ML estimates for possibly hypothetical materials (not calculations):

formula; functional; remark; result
a-S₆₆Te₂₄Ga₁₀; ML-r2SCAN+rVV10; a learned potential made the glass; E 17.6 GPa
amorphous Si72La21Y7 oxynitride with 56% N; ML-r2SCAN+rVV10; a learned potential made the glass; formation energy per atom (E_form) -2.12 eV atom⁻¹
Cr₃Ta electrode on amorphous ZrO₂, interfacial oxygen 7 nm⁻²; ML-DFT (r2SCAN); a learned potential made the glass; ideal work of separation with unrelaxed surfaces 3.02 J/m^2
β-YF3-type YF₃(001)–Bi(0001) interface; ML-r2SCAN+rVV10; this method failed a lab check; interface separation energy 0.30 J/m^2